Estimates for ideal, clean interfaces

Formula  Functional  Remark  W_sep [J m-2]
Pa(110) (I4/mmm)/NbN(10-11) (P-6m2) stack  ML-predicted r²SCAN+rVV10  -  4.04
PdTe2(0001) (P-3m1)/Nb5Se4(110) (I4/m) stack  ML-predicted r²SCAN+rVV10  -  0.75
PtF4(100) (Fdd2)/WS2(0001) (P63/mmc) stack  ML-predicted r²SCAN+rVV10  -  0.54
Pd5B2(100) (C2/c)/MgB9N(0001) (R-3m) stack  ML-predicted r²SCAN+rVV10  this method failed a lab check: work of separation  2.97
ScAl3(111) (Pm-3m)/MgTi2O5(001) (Cmcm) stack  ML-predicted r²SCAN+rVV10  this method failed a lab check: work of separation  1.44
Pt2Si(100) (I4/mmm)/ZrGe2(001) (Cmcm) stack  ML-predicted r²SCAN+rVV10  -  2.54
LaSF(101) (P4/nmm)/LaAsTe(001) (Pnma) stack  ML-predicted r²SCAN+rVV10  -  1.25
PrB6(111) (Pm-3m)/SrHg(110) (Pm-3m) stack  ML-predicted r²SCAN+rVV10  -  1.31
ZrSi2(001) (Cmcm)/CoPt(100) (P4/mmm) stack  ML-predicted r²SCAN+rVV10  -  4.04
I4/mmm Hf3Te2(001) on I23 Bi12GeO20(100)  ML-predicted r²SCAN+rVV10  this method failed a lab check: work of separation  0.33
Sc(0001) on top of ZnAl2O4(001)  ML-predicted r²SCAN+rVV10  this method failed a lab check: a work of adhesion's change between two substrates  1.89
NdHg(111) (Pm-3m)/Nb2O5(100) (C2/c) stack  ML-predicted r²SCAN+rVV10  this method failed a lab check: work of separation  1.95